These calculated values have been blurred a little, so none is exact

Q: What does approximate r²SCAN give for Cl_i migration in θ-Al2O3 (q = -1)?
A: The migration energy barrier along the [0 1 0] direction is 0.53 eV.

Task: estimate the approximate HSE result for a pair made of a Ta-for-Sn substitution and a N-for-O substitution in rutile O2Sn [P42/mnm, no. 136].
Answer: Eb (positive means attraction) for N_O^{×} + Ta_Sn^{•} ⇌ (N_O–Ta_Sn)^{•} -0.21 eV

Task: estimate the approximate HSE result for a pair made of a Zn-for-Ga substitution and a Zn-for-Ga substitution in β-Ga2O3 [C2/m, no. 12].
Answer: Eb (positive means attraction) for Zn_Ga′ + Zn_Ga′ ⇌ (Zn_Ga–Zn_Ga)′′ -0.43 eV

Task: estimate the approximate HSE result for a pair made of an interstitial H atom and a Cl-for-O substitution in monoclinic O2Zr [P21/c, no. 14].
Answer: Eb (positive means attraction) for neutral pair from neutral constituents 1.96 eV

Q: What does approximate HSE give for a pair made of a Zn-for-In substitution and a Cd-for-In substitution in zinc blende InP?
A: The Eb (positive means attraction) for Cd_In′ + Zn_In′ ⇌ (Cd_In–Zn_In)′′ is -0.37 eV.

Task: estimate the approximate HSE result for a pair made of interstitial O and an Y-for-La substitution in hexagonal La2O3 [P-3m1, no. 164].
Answer: Eb (positive means attraction) for neutral pair from neutral constituents -0.01 eV

Task: estimate the approximate HSE result for a pair made of a N-for-As substitution and an In-for-Ga substitution in zinc blende AsGa.
Answer: Eb (positive means attraction) for neutral pair from neutral constituents 0.29 eV

Task: estimate the approximate HSE result for a pair made of an interstitial H atom and a substitutional Au dopant in diamond cubic Si.
Answer: Eb (positive means attraction) for Au_Si^{×} + H_i^{•} ⇌ (Au_Si–H_i)^{•} 0.75 eV

Q: What does approximate HSE give for a pair made of an interstitial H atom and a S-for-O substitution in α-quartz O2Si [P3221, no. 154] (remark: the host may rearrange around S_O–H_i(+2))?
A: The Eb (positive means attraction) for S_O^{•} + H_i^{•} ⇌ (S_O–H_i)^{••} is -1.18 eV.

Q: What does approximate HSE give for a pair made of the Si vacancy and the O vacancy in sinoite (N2OSi2)?
A: The trap level Et − Ev (-/2-) is 3.04 eV.

Q: What does approximate r²SCAN give for K_i migration in rhombohedral AlLaO3 (q = +1)?
A: The migration barrier in all three dimensions is 1.12 eV.

Q: What does approximate HSE give for Ge on Al's site next to Hf on Al's site in wurtzite AlN [P63mc]?
A: The trap level Et − Ev (2+/0) is 3.95 eV.